Surrogate-model predictions

A complex of a Pd_C substitution and a platinum atom occupying a carbon site in 4H-SiC was studied in ML-HSE06 (remark: shallow levels aren't counted), where its +3/+2 level relative to the VBM equals 0.14 eV.

A Sb_Zr substitution beside a Be_Zr substitution in Hf0.5Zr0.5O2 in hafnia's polar orthorhombic form, with Hf and Zr in alternate (001) planes was studied in ML-HSE06, where its complex binding energy with E_F at mid-gap equals 0.65 eV.

Within ML-predicted HSE06, indium in place of one gallium atom paired with a Sn_Ga substitution in zinc-blende GaAs (space group F-43m) is found to have a binding energy at E_F = the conduction band's bottom of -0.02 eV.

Within ML-HSE06, the Sc_Ga-Si_Zn complex in InGaZnO4 (space group P2/m) (an ordered alloy) is found to have a binding energy (positive if they attract) (Sc_Ga(0) + Si_Zn(+2) → Sc_Ga–Si_Zn(+2)) of 0.1 eV.

Within estimated HSE06, a single Cu interstitial paired with substitutional Al on the Sn site at nearest-neighbour distance in cassiterite (SnO2) (remark: shallow levels aren't counted) is found to have a transition level below conduction band (+2/+1) of 2.22 eV.

C at a site normally held by Al and the Cu_i defect side by side in alpha-Al2O3 (space group R-3c) was studied in ML-HSE06, where its equilibrium binding energy at the valence band's top equals -0.55 eV.

Bi at a site normally held by Ge with Li at an interstitial site as its nearest neighbour in germanium was studied in surrogate HSE06, where its defect-pair binding energy for Bi_Ge(+1) + Li_i(+1) → Bi_Ge–Li_i(+2) equals -0.28 eV.

Within ML-HSE06, the Li interstitial with one Ca atom in place of a host Si atom as its nearest neighbour in β-Si3N4 (remark: shallow levels aren't counted) is found to have a thermodynamic +1/0 level above the valence band of 0.69 eV.

Migration of interstitial Ru in GaP (space group F-43m) (zinc-blende, charge +1) was studied in estimated r2SCAN, where its migration energy equals 0.85 eV.

C migration by the vacancy mechanism in ZnTe (space group F-43m) (zinc-blende, on Te's site, paired with a vacancy of Te, charge -2) was studied in estimated r2SCAN, where its energy barrier for diffusion (excluding formation) equals 2.12 eV.

A single Cd atom replacing Si and Mg occupying one Si site on neighbouring sites in low quartz (SiO2) was studied in surrogate HSE06 (remark: shallow levels aren't counted), where its ε(0/-1) measured down from the conduction band edge equals 5.41 eV.

Within ML-estimated HSE06, the nearest-neighbour pair of C on the N sublattice and Ca at a site normally held by Ga in wurtzite GaN (space group P63mc) (remark: shallow levels aren't counted) is found to have a transition level above valence band (+2/0) of 0.8 eV.